Crystal  Symmetry  Theory  Predicted VBM–CBM gap [eV]
Ba8Hf3O24ScTa4  P4/mmm, no. 123  ML-DFT (r2SCAN)  0.00
rubidium silver bromide (RbAg4Br7)  Immm, no. 71  ML-r²SCAN+rVV10  0.00